Estimated by a model fitted to DFT

{"formula": "diamond cubic Si", "sg": "Fd-3m", "case": "vanadium (V, which isn't a vacancy) on Si's site next to interstitial Fe", "xc": "estimated HSE06", "binding energy (positive if they attract) (vanadium_Si(0) + Fe_i(+1) → vanadium_Si–Fe_i(+1)) [eV]": 0.71}
{"formula": "ZB GaAs", "case": "complex of a niobium atom occupying a gallium site and scandium substituting for gallium", "xc": "ML-HSE06", "binding energy (positive if they attract) (Fermi level at the valence band's top) [eV]": 0.04}